Estimates for ideal, clean interfaces

Formula  Theory  Interfacial work of separation [J/m2]
Im-3m Ta(100) on P6/mmm YCu5(0001)  estimated r2SCAN+rVV10  3.61
I4/mcm Ta2Ni(110) on P-6m2 MoP(10-10)  estimated r2SCAN+rVV10  4.52
B<sub>13</sub>C<sub>2</sub> (0001) grown on Pd<sub>3</sub>B (010)  estimated r2SCAN+rVV10  3.54
CaTi<sub>2</sub>O<sub>4</sub> (001) grown on Mo<sub>3</sub>Ge (111)  estimated r2SCAN+rVV10  2.25